MnNbO4 in I41md, for T = 300 K | ML-r2SCAN+rVV10 | kL (no isotope scattering) 6.5 W/(m·K)
CaH2 in Pnma | ML-r2SCAN | isotope-pure κph at T = 300 K, averaged over directions (BTE, r2SCAN) 12.6 W/(m·K)
Na3AsS4 in Pnma, for T = 300 K | ML-r2SCAN+rVV10 | kL (no isotope scattering) 0.65 W/(m·K)
TlP5 in Pmc21, at 300 K | ML-r2SCAN | kL (no isotope scattering) 0.78 W/(m·K)
RbBa8Mg14Bi7Sb7As3 in P3m1 | ML-r2SCAN | isotope-pure κph at T = 300 K, averaged over directions (BTE, r2SCAN) 2.06 W/(m·K)
In6TeO12 in R-3, temperature: 300 | ML-r2SCAN | isotope-pure κph at T = 300 K, averaged over directions (BTE, r2SCAN) 5.2 W/(m·K)
BeCP2 in I-42d, temperature: 300 | ML-r2SCAN+rVV10 | isotope-pure κph at T = 300 K, averaged over directions (BTE, r2SCAN) 164 W/(m·K)
Tl8Bi8Pb8Se3S21 in C2/m | ML-r2SCAN | isotope-pure κph at T = 300 K, averaged over directions (BTE, r2SCAN) 0.70 W/(m·K)
Hf2TeS6 in C2/m | ML-r2SCAN+rVV10 | isotope-pure κph at T = 300 K, averaged over directions (BTE, r2SCAN) 4.2 W/(m·K)
HfSn(BO3)2 in P-1 | ML-r2SCAN | isotope-pure κph at T = 300 K, averaged over directions (BTE, r2SCAN) 2.16 W/(m·K)
GaSbS in P21/c | ML-r2SCAN+rVV10 | isotope-pure κph at T = 300 K, averaged over directions (BTE, r2SCAN) 5.5 W/(m·K)
K2CaThTe4 in P2/m | ML-r2SCAN+rVV10 | isotope-pure κph at T = 300 K, averaged over directions (BTE, r2SCAN) 2.03 W/(m·K)
LaRhMoO6 in P-31c | ML-r2SCAN+rVV10 | isotope-pure κph at T = 300 K, averaged over directions (BTE, r2SCAN) 3.4 W/(m·K)
ZnCdIn8Te14 in P1 | ML-r2SCAN+rVV10 | isotope-pure κph at T = 300 K, averaged over directions (BTE, r2SCAN) 1.86 W/(m·K)
Na3Ca3AlP4 in P63mc, for T = 300 K | ML-r2SCAN | kL (no isotope scattering) 1.68 W/(m·K)
CdV2O6 in P-1, for T = 300 K | ML-r2SCAN | kL (no isotope scattering) 3.3 W/(m·K)